Estimates for ideal, clean interfaces

ML-estimated r2SCAN+rVV10 gives a film of P42/mnm CrO2(110) on Pm-3m Na3OCl(110) (remark: this method failed a lab check: work of separation) a work per unit area to separate the interface into two free surfaces of 1.07 J m⁻².
ML-estimated r2SCAN+rVV10 gives a film of Pnma ZrPtGe(001) on C2/m Ni3Sn4(20-1) a work per unit area to separate the interface into two free surfaces of 2.63 J m⁻².
ML-estimated r2SCAN+rVV10 gives F-43m BeSe(100) on Fm-3m NaI(100) a work per unit area to separate the interface into two free surfaces of 0.38 J m⁻².
ML-estimated r2SCAN+rVV10 gives a film of Pbam Ru5Si3(100) on P-421c Pd4S(100) a work per unit area to separate the interface into two free surfaces of 3.91 J m⁻².